Estimates, from a fitted model

ML-estimated formation enthalpy per atom [eV/atom]:
SbBrO [P2_1/c]: -1.13
Dy3Bi2O3F9: -3.37
NbAl1.02Cu0.98: -0.33
NaBrO4 [Pnma]: -0.42
EuCr4NiS8 [F-43m]: -1.04
HfPt2: -1.07
HfMnO4: -2.85
CuN2: 0.54
Pt3Bi: -0.13
Zn3Si: 0.01
LuCoSn4: -0.38
Si0.3Ge0.7O2.03H0.06: -2.27
NbS2I2 [P-1]: -0.71
Pd2Ge7: -0.20
H5ReN4: -0.03
CeNb4Ni: -0.11
CaZr: 0.04
BaCu2Ni3F22: -1.76
Ge6Pd5 [Immm]: -0.43
Sr2MgO4: -2.72
NaB: 0.03
Zr0.95Nb0.05C0.99: -1.06
PtTl: -0.19
EuMn2As2O9: -2.12